Surrogate-model predictions

| crystal | theory | remark | ideal work of separation (W_sep) [J/m2] |
|---|---|---|---|
| Pnma Ni2Si(100) on Pm-3m ThTe(110) | surrogate r²SCAN+rVV10 | - | 2.95 |
| Fm-3m Cu(111) on Pm-3m ZrRu(100) | surrogate r²SCAN+rVV10 | - | 3.51 |
| TiSi2(010) [Fddd] on top of KErTe2(10-14) [R-3m] | surrogate r²SCAN+rVV10 | this method failed a lab check: work of separation | 0.89 |
| Pd(110) [Fm-3m] on top of NbSi2(0001) [P6222] | surrogate r²SCAN+rVV10 | - | 4.26 |
| YB4(100) [P4/mbm] on top of PtAl(111) [P213] | surrogate r²SCAN+rVV10 | - | 3.31 |
| TaMoN(001) [P4/nmm] on top of YSi(010) [Cmcm] | surrogate r²SCAN+rVV10 | - | 1.71 |
| GaS(0001) [P63/mmc] on top of KHoS2(10-11) [R-3m] | surrogate r²SCAN+rVV10 | - | 0.18 |
| P63/mmc Hf(10-11) on I41/amd YPO4(110) | surrogate r²SCAN+rVV10 | this method failed a lab check: work of separation | 1.6 |
| Pm-3m RuAl(110) on C2/m Ni3Sn4(100) | surrogate r²SCAN+rVV10 | - | 3.21 |
| TaSe3(10-1) [P21/m] on top of ThO2(111) [Fm-3m] | surrogate r²SCAN+rVV10 | this method failed a lab check: work of separation | 0.4 |
| YSb(100) [Fm-3m] on top of IrF3(10-11) [R-3c] | surrogate r²SCAN+rVV10 | this method failed a lab check: work of separation | 2.98 |
| Cu2SnTe3(101) [Imm2] on top of CaMg2N2(0001) [P-3m1] | surrogate r²SCAN+rVV10 | this method failed a lab check: work of separation | 0.67 |
| I-42m Zr3GeO8(101) on I-42d AgAlTe2(101) | surrogate r²SCAN+rVV10 | - | 0.97 |
| P-3m1 Sm2O2S(01-11) on R-3m RbErS2(10-11) | surrogate r²SCAN+rVV10 | - | 0.8 |
| CuAu(110) [P4/mmm] on top of HgCdTe2(100) [P-4m2] [zincblende (110)] | surrogate r²SCAN+rVV10 | this method failed a lab check: work of separation | 1.05 |
| Li2Se(111) [Fm-3m] on top of CaCrO4(100) [I41/amd] | surrogate r²SCAN+rVV10 | - | 0.5 |
| P4/mcc NbTe4(111) on Fm-3m ThN(111) | surrogate r²SCAN+rVV10 | - | 2.28 |
| P63/mcm Hf5Al3N(10-10) on I41/a BaWO4(001) | surrogate r²SCAN+rVV10 | this method failed a lab check: work of separation | 1.03 |
| Cmcm CrB(111) on I-42d AgGaS2(101) | surrogate r²SCAN+rVV10 | this method failed a lab check: work of separation | 1.41 |
| I4/mmm In(001) on Fm-3m MnSe(100) | surrogate r²SCAN+rVV10 | this method failed a lab check: work of separation | 0.66 |
| Zr(0001) [P63/mmc] on top of TaTe4(110) [P4/mcc] | surrogate r²SCAN+rVV10 | - | 2.4 |
| Hf2Ge(101) [I4/mcm] on top of CuInO2(01-12) [R-3m] | surrogate r²SCAN+rVV10 | this method failed a lab check: work of separation | 2.01 |
| R-3m Pt3Te4(0001) on Pnma NiSi(001) | surrogate r²SCAN+rVV10 | - | 1.11 |
| I-42d MgGeP2(001) on P4/nmm Bi2OS2(001) | surrogate r²SCAN+rVV10 | - | 0.59 |
| Fe3Al(100) [Fm-3m] on top of CaSnO3(010) [Pnma] | surrogate r²SCAN+rVV10 | this method failed a lab check: work of separation | 2.68 |
| LiTl(110) [Pm-3m] on top of Si2N2O(110) [Cmc21] | surrogate r²SCAN+rVV10 | this method failed a lab check: work of separation | 1.86 |
| In(110) [I4/mmm] on top of NaMgAs(001) [P4/nmm] | surrogate r²SCAN+rVV10 | this method failed a lab check: work of separation | 0.51 |
| P42/n Hf3Ge(110) on I41/a AgTcO4(001) | surrogate r²SCAN+rVV10 | this method failed a lab check: work of separation | 5.98 |
| P42/mnm TaO2(110) on P63/mmc Mg(10-10) | surrogate r²SCAN+rVV10 | - | 1.36 |
| PtGe2(110) [Pnnm] on top of SrCuAs(0001) [P63/mmc] | surrogate r²SCAN+rVV10 | this method failed a lab check: work of separation | 1.03 |
| Ibam V6Si5(110) on Pm-3m FeNi3(110) | surrogate r²SCAN+rVV10 | - | 4.47 |
| AgBr(100) [Fm-3m] on top of AgCuS(110) [Cmcm] | surrogate r²SCAN+rVV10 | - | 0.59 |